| compound | space group | system | theory | remark | formation energy ΔEf with the Fermi level at the center of the bandgap [eV] |
|---|---|---|---|---|---|
| CrV3Se6 | R3 | substitutional Ti on the vanadium site (Ti_V), at the chemical potential limit most favorable to the defect | ML-r²SCAN+rVV10 with HSE06 band edges | further charges may be stable | 0.18 |
| MgZnPtO4 | P4122 | O vacancy, in the growth that favours it most | ML-r²SCAN with HSE06 band edges | further charges may be stable | 2.02 |